Estimates for ideal, clean interfaces

ML-estimated r2SCAN+rVV10 run on film of calcium molybdate (112) on strontium tungstate (112) finished: interfacial work of separation = 1.4 J/m²
ML-estimated r2SCAN+rVV10 run on Fm-3m Au(100) on Fm-3m Pb(100) finished: interfacial work of separation = 1.8 J/m²
ML-estimated r2SCAN+rVV10 run on film of IrGe(001) on InGa3N4(010) [wurtzite (11-20)] (remark: this method failed a lab check: work of separation) finished: interfacial work of separation = 2.4 J/m²
ML-estimated r2SCAN+rVV10 run on film of holmium(10-10) on Li2CeP2(0001) (remark: this method failed a lab check: work of separation) finished: interfacial work of separation = 1.6 J/m²
ML-estimated r2SCAN+rVV10 run on P4/mbm Mo3B2(110) on R-3m KErTe2(10-14) (remark: this method failed a lab check: work of separation) finished: interfacial work of separation = 1.8 J/m²
ML-estimated r2SCAN+rVV10 run on film of iron(110) on Nb2B3(010) finished: interfacial work of separation = 4.5 J/m²
ML-estimated r2SCAN+rVV10 run on P4/mmm PdHg(110) on Fm-3m Na2Se(110) (remark: this method failed a lab check: work of separation) finished: interfacial work of separation = 0.7 J/m²
ML-estimated r2SCAN+rVV10 run on Fm-3m NiSi2(111) on Fm-3m AcH2(111) finished: interfacial work of separation = 1.7 J/m²